These calculated values have been blurred a little, so none is exact.

Method: approximate PBE0; property: E(2-/3-) - E_VBM; structure: a pair made of a silicon monovacancy and a phosphorus substitutional on silicon in β-Si3N4 (remark: the host may rearrange around P_Si–v_Si(-2); P_Si–v_Si can rearrange into a lower defect); value: about 3.3 eV.
For the E(5+/3+) - E_VBM for a pair made of a strontium substitutional on lanthanum and a nitrogen substitutional on oxygen in rhombohedral AlLaO3 (R-3c) (remark: N_O–Sr_La(+5) may not be converged), the approximate PBE0 value is about 0.50 eV.
Checked the approximate DFT-r2SCAN E(5+/4+) - E_VBM for a pair made of a nitrogen substitutional on oxygen and a fluorine substitutional on oxygen in o-HfO2 (Pca2_1) (remark: F_O–N_O(+5) may not be converged) and got 0.2 eV.
Turning to N on O's site next to interstitial H in alpha-quartz GeO2 (P3121), the approximate DFT-HSE06 E(2+/+) - E_VBM amounts to about -0.30 eV.
The approximate DFT-r2SCAN value of the acceptor ionization energy (0/-) for a pair made of a tantalum substitutional on hafnium and an aluminum substitutional on hafnium in HfO2 (Pca2_1) is about 4.37 eV.
Applied to a pair made of a tellurium monovacancy and a phosphorus substitutional on tellurium in cubic CdTe (remark: the host may rearrange around P_Te–v_Te(-1)), approximate DFT-r2SCAN gives the E(+/-) - E_VBM as 1.06 eV.
Turning to a pair made of a zirconium substitutional on lanthanum and a silicon substitutional on lanthanum in A-type La2O3 (remark: the host may rearrange around Si_La–Zr_La(0)), the approximate DFT-r2SCAN E(2+/0) - E_VBM amounts to about 3.7 eV.
For a pair made of a nitrogen interstitial and a silicon substitutional on hafnium in m-HfO2, approximate DFT-r2SCAN gives the E(5+/3+) - E_VBM as about -0.01 eV.
For reference, the approximate DFT-r2SCAN E(3+/2+) - E_VBM for C on O's site next to Y on Hf's site in monoclinic HfO2 (P21/c) is 2.2 eV.
Within the approximate DFT-r2SCAN approximation, the E(2+/+) - E_VBM for a pair made of an oxygen self-interstitial and a silicon substitutional on hafnium in ferroelectric orthorhombic HfO2 takes the value about -0.29 eV.
Approximate DFT-r2SCAN acceptor ionization energy (0/-) for Ba on Hf's site next to Lu on Hf's site in monoclinic HfO2 (P21/c) (remark: the host may rearrange around Ba_Hf–Lu_Hf(0); the host may rearrange around Ba_Hf–Lu_Hf(-1)): about 0.0 eV.
Q: What is the approximate DFT-HSE06 E(+/0) - E_VBM for Sn on C's site next to interstitial H in C (Fd-3m)? A: about 3.0 eV.
